## Ge2H18C14OF in C2
ML-r2SCAN+rVV10 results
formation enthalpy: -0.15 eV per atom

## P4/nmm PbBrF(001) on Pbam PbZrO3(100), fit 2
ML-r2SCAN+rVV10 results
remark: this method failed a lab check
interfacial work of separation: 0.39 J/m^2

## K3ReO2(CN)4 in #2
ML-r2SCANh results
estimated bandgap energy: 4.03 eV

## In3I2Cl in I4/mmm, (103) surface
ML-r2SCAN+rVV10 results
surface energy: 0.19 J/m^2

## Bi2CdF8 in #12
ML-r2SCAN results
shear modulus: 23.8 GPa

## YbSiN2 in #122, temperature: 300 K
ML-r2SCAN results
isotopically pure lattice thermal conductivity: 5.6 W/mK

## K2Mn3AlFe3O12 in #176
ML-r2SCAN+U results
shear modulus: 56 GPa

## Ba3AgIO7 in Cmcm, (001) surface
ML-RPBE results
energy of nitrogen adsorption with the revised Perdew–Burke–Ernzerhof (RPBE) functional: 2.24 eV

## Si-As-Ge glass (35 at.% As and 14 at.% Ge, balance Si)
ML-r2SCAN+rVV10 results
remark: a learned potential made the glass
Young's modulus: 74 GPa

## BaSnGe in #164, (01-13) surface plane
ML-r2SCAN results
WF: 3.27 eV

## Hf2TiNi4P4 in #6
ML-HSE06 results
estimated bandgap energy: 0.00 eV

## LaOBr (001) with a CuZn (110) overlayer
ML-r2SCAN+rVV10 with HSE06 band edges results
φBn: 1.93 eV

## RbLuO2 (0001)/OsAl2 (101) junction
ML-r2SCAN+rVV10 with HSE06 band edges results
ΔEv (film relative to the substrate): -0.01 eV

## BaZrAl4V4O16 in #1
ML-r2SCAN+U results
bulk modulus B0: 159 GPa

## Ra2Sc5In3O2 in #139
ML-r2SCAN results
plasma frequency: 1.19 eV

## Sr4HfN4 in #2, (01-1) surface plane, from the bulk band edges
ML-r2SCAN results
E_vac − E_VBM: 2.02 eV

## Hf3Sc8GaCo2Os3 in #157
ML-r2SCAN results
plasma frequency: 2.04 eV

## In0.125Al0.875As0.625Sb0.375/In0.4375Al0.1875Ga0.375As0.375P0.625 interface, pseudomorphic on InAs(001)
ML-HSE06 + SOC results
remark: this method failed a lab check
ΔEc (second layer relative to the first layer): -0.51 eV

## P2Se2S in R-3m, S migration by the vacancy mechanism, charge: -2, path: the easiest
ML-r2SCAN+rVV10 on a learned potential's paths results
migration barrier: 0.91 eV

## LaRh3B2 in P6/mmm, neutral B vacancy, B-rich
ML-r2SCAN results
defect formation energy: 0.42 eV

## Zn2Au4Ga in Cmmm
ML-r2SCAN results
estimated bandgap energy: 0.00 eV

## Mn in #217, dilute Ge impurity
ML-r2SCAN results
solution enthalpy referenced to the pure solute element: -0.69 eV

## SrSnO2 in #14, (100) surface plane, from the bulk band edges
ML-HSE06 results
E_vac − E_VBM: 5.46 eV

## Sr3Mg3MnFe2Sn7 in #121
ML-r2SCAN results
plasma frequency: 2.24 eV